La2IrPt3Al4 in P-4m2; ML-r2SCAN meta-GGA; modulus of rigidity (G): 35.1 GPa
TiTaNb2C2N2 in R-3m; ML-r2SCAN meta-GGA; modulus of rigidity (G): 196 GPa
mercuric oxide (HgO) in I41/acd; ML-r2SCAN+U; modulus of rigidity (G): 12.7 GPa
Y2Ga5Si2Ni5Bi2 in P63/mmc; ML-r2SCAN meta-GGA; modulus of rigidity (G): 44.2 GPa
Zr9SiTe15 in P3m1; ML-r2SCAN meta-GGA; modulus of rigidity (G): 19.6 GPa
LaTa2C4 in P-3; ML-r2SCAN meta-GGA; modulus of rigidity (G): 109 GPa
Mg3ScN3 in P2/m; ML-r2SCAN meta-GGA; modulus of rigidity (G): 83 GPa
LiLuCd2Te4 in P-3m1; ML-r2SCAN meta-GGA; modulus of rigidity (G): 14.8 GPa
TcFeRh2 in Cmcm; ML-DFT (PBEsol); modulus of rigidity (G): 145 GPa
calcium orthostannate (Ca2SnO4) in P42/ncm; ML-r2SCAN meta-GGA; modulus of rigidity (G): 56 GPa
Sr2Ca4TiO8 in Pbca; ML-r2SCAN meta-GGA; modulus of rigidity (G): 65 GPa
Ho2CdS4 spinel; ML-r2SCAN+rVV10; modulus of rigidity (G): 24.4 GPa
Ce4Cu24I3BrO32 in Cm; ML-r2SCAN meta-GGA; modulus of rigidity (G): 39.0 GPa
Ti3SC in Cmcm; ML-r2SCAN meta-GGA; modulus of rigidity (G): 110 GPa
AlRuVO5 in Cc; ML-r2SCAN+U+rVV10; modulus of rigidity (G): 98 GPa
Nb3CrTe8 in R3m; ML-r2SCAN+rVV10; modulus of rigidity (G): 20.2 GPa
SrGa2Al2 in I4/mmm; ML-r2SCAN meta-GGA; modulus of rigidity (G): 39.6 GPa
HfIn2RuAu8 in P-6; ML-r2SCAN meta-GGA; modulus of rigidity (G): 31.1 GPa
ScTiVB2Co2 in R3m; ML-r2SCAN meta-GGA; modulus of rigidity (G): 117 GPa
C14H20Br2N4O4 in P-1; ML-r2SCAN+rVV10; modulus of rigidity (G): 5.9 GPa
Mg8Hg7RhTe16 in R3m; ML-r2SCAN+rVV10; modulus of rigidity (G): 12.3 GPa
Ni6MgAuB4 in C2/m; ML-r2SCAN meta-GGA; modulus of rigidity (G): 73 GPa
K4Cu4SnGeSe8 in P-1; ML-r2SCAN+rVV10; modulus of rigidity (G): 13.2 GPa
Hf4Nb5Tl2Ga3Fe3Ir3 in I-4m2; ML-r2SCAN meta-GGA; modulus of rigidity (G): 73 GPa
Sc2V6O13 in C2/m; ML-r2SCAN+U; modulus of rigidity (G): 79 GPa
SAlLa2 in I-42d; ML-r2SCAN meta-GGA; modulus of rigidity (G): 26.1 GPa
Hf2OS3 in Pnma; ML-r2SCAN meta-GGA; modulus of rigidity (G): 47.0 GPa
AlZn3Si4Rh24 in P4/mmm; ML-r2SCAN meta-GGA; modulus of rigidity (G): 107 GPa
Ru2Pt in Cmcm; ML-r2SCAN meta-GGA; modulus of rigidity (G): 160 GPa
LaZnCuIr in P-4m2; ML-r2SCAN meta-GGA; modulus of rigidity (G): 23.3 GPa
Sc6In2O in P-3m1; ML-r2SCAN+rVV10; modulus of rigidity (G): 51 GPa
NaFe2Se3 in Cmcm; ML-r2SCAN meta-GGA; modulus of rigidity (G): 8.5 GPa